Estimated by a model fitted to DFT

zincite (ZnO), pair made of a Sn dopant on a Zn site and a Zr dopant on a Zn site by ML-predicted HSE06 hybrid DFT (remark: shallow levels aren't counted) => ε(+3/+2) − Ev 1.64 eV
rock salt ZrN [#225], V_Zr-mediated Sn_Zr diffusion by estimated r2SCAN meta-GGA => migration barrier 3.54 eV
α-quartz SiO2, pair made of the Cu interstitial and an O self-interstitial by ML-HSE06 hybrid DFT => pairing energy for neutral defects (positive means attraction) 4.77 eV
C [#227], pair made of a substitutional As impurity and a substitutional Nb impurity by ML-HSE06 hybrid DFT (remark: shallow levels aren't counted) => ε(+2/+1) − Ev 1.83 eV
h-BN [P63/mmc], Mg on B's site next to a vacancy of N by surrogate HSE06 hybrid DFT (remark: shallow levels aren't counted) => ε(0/-1) − Ev 4.35 eV
bixbyite In2O3 [Ia-3], W on In's site next to interstitial N by ML-HSE06 hybrid DFT => pairing energy for (W_In–N_i)^+4 from W_In^+3 + N_i^+1 (positive means attraction) -0.83 eV
theta-Al2O3, pair made of a Hf dopant on an Al site and the Fe interstitial by ML-estimated HSE06 hybrid DFT (remark: shallow levels aren't counted) => ε(+4/+3) − Ev 0.27 eV
diamond cubic Si [#227], pair made of a substitutional Se impurity and the Co interstitial by ML-estimated HSE06 hybrid DFT (remark: shallow levels aren't counted) => ε(+1/0) − Ev 1.02 eV
beta-Si3N4, pair made of the H interstitial and the Mn interstitial by surrogate HSE06 hybrid DFT => pairing energy for (H_i–Mn_i)^-1 from H_i^-1 + Mn_i^0 (positive means attraction) 0.71 eV
WC-type TaN [#187], V_Ta-mediated S_Ta diffusion by estimated r2SCAN meta-GGA => migration barrier 3.86 eV
monoclinic ZrO2 [#14], migration of the Ag interstitial, charge state 0 by ML-r2SCAN meta-GGA => migration barrier 1.95 eV
HfSiO4 [#141], pair made of a Mg dopant on a Si site and a Zr dopant on a Hf site by ML-HSE06 hybrid DFT => pairing energy for (Mg_Si–Zr_Hf)^-3 from Mg_Si^-2 + Zr_Hf^-1 (positive means attraction) -0.68 eV